Properties predicted by machine learning:

| compound | space group | theory | imaginary part of the interband dielectric function at 1.5 eV |
|---|---|---|---|
| tetragonal Ag4Al3MgY2 | P-4m2 | ML-r²SCAN | 11 |
| trigonal Ba3Ge4Si2Sr3Zn6 | P-3m1 | ML-r²SCAN | 15 |
| orthorhombic Co3Ru | Cmcm | ML-r²SCAN | 43 |
| trigonal Ge3IrLa3S14Yb6 | P-3m1 | ML-r2SCAN+rVV10 | 2.6 |
| MoRuSi | Ima2 | ML-r²SCAN | 37 |
| cubic LiSc7Zn8 | Pm-3m | ML-r²SCAN | 19 |
| hexagonal AuGaSr | P-62m | ML-r²SCAN | 21 |
| monoclinic AgAsSSe | Pm | ML-r²SCAN | 12 |
| tetragonal Ag3Ba8CuNi15Pd5 | I4mm | ML-r²SCAN | 21 |
| orthorhombic Cu12GaIn2Pt9 | Amm2 | ML-r²SCAN | 25 |
| orthorhombic BiMg2Rh | Imm2 | ML-r²SCAN | 20 |
| tetragonal Hf3MnZn2 | P4/mmm | ML-r²SCAN | 22 |
| rhombohedral GaNi4Si7 | R3m | ML-r²SCAN | 10 |
| orthorhombic Ge3Pr6ReTa12Zn5 | Cmmm | ML-r²SCAN | 28 |
| hexagonal C2InSiTa4 | P-6m2 | ML-r²SCAN | 26 |
| Sr4Ba3Os2 | C2/m | ML-r²SCAN | 14 |
| rhombohedral As2Sc6SeTe3 | R-3m | ML-r²SCAN | 8 |
| monoclinic Al2CuLa2 | C2/m | ML-r²SCAN | 26 |
| Sr2Co2Ga3 | P-4 | ML-r²SCAN | 22 |
| hexagonal CuPuRh | P-62m | ML-r²SCAN | 31 |
| rhombohedral In2Rh3Ti2 | R-3m | ML-r²SCAN | 22 |
| trigonal Bi3Ca4Li4Pd8 | P-31m | ML-r²SCAN | 16 |
| orthorhombic Fe2GeSiZr2 | Pmn21 | ML-r²SCAN | 27 |
| orthorhombic Al9Co3In9Ir3Sr4 | Cmcm | ML-r²SCAN | 24 |